Estimates for ideal, clean interfaces

Crystal  Method  Remark  W_sep [J m⁻²]
hexagonal Nb2AlC(0001) with a CaCu5-type YCo5(11-21) overlayer  ML-r²SCAN+rVV10  -  4.58
Im-3m Nb(110) on C2/c CaAl4O7(110)  ML-r²SCAN+rVV10  this method failed a lab check: work of separation  2.12
proustite Ag3AsS3(11-20) with an InSe(0001) [P63/mmc] overlayer  ML-r²SCAN+rVV10  -  0.28
I-42m Zr3GeO8(001) on R-3m BaTiF6(10-10)  ML-r²SCAN+rVV10  -  1.13
tetragonal Cu2ZnSnSe4(100) with an orthorhombic InGaN2(100) [wurtzite (11-20)] overlayer  ML-r²SCAN+rVV10  -  1.21
loellingite FeAs2(001) with an orthorhombic Nb2C(100) overlayer  ML-r²SCAN+rVV10  this method failed a lab check: work of separation  3.22
rock-salt LiF(100) with a cubic LaRh2(100) overlayer  ML-r²SCAN+rVV10  this method failed a lab check: work of separation  0.54
A-type sesquioxide-structured La2O3(0001)–Pd(001) interface  ML-r²SCAN+rVV10  this method failed a lab check: a work of adhesion's change between two substrates  1.33